Calculated results with some random noise added

approximate HSE06 predicts that a complex of the O monovacancy and the V_O defect at nearest-neighbour separation in α-Al2O3 (remark: v_O–v_O(-4) may not be converged; the host may rearrange around v_O–v_O(-4)) has a transition level below conduction band (-2/-4) of -0.03 eV.
approximate HSE06 predicts that a nearest-neighbor pair of a Lu_Hf substitution and a fluorine atom occupying an oxygen site in monoclinic HfO2 (P21/c) has a +1/0 thermodynamic level below the CBM of 4.9 eV.
approximate HSE06 gives interstitial hydrogen beside chlorine on the oxygen site in β-Ga2O3 a +2/0 thermodynamic level below the CBM of 0 eV.
approximate HSE06 gives the 1NN complex of one Zr atom in place of a host Sc atom with a vacant O site in bixbyite Sc2O3 an energy of the +3/+2 transition below the conduction band bottom of 3.56 eV.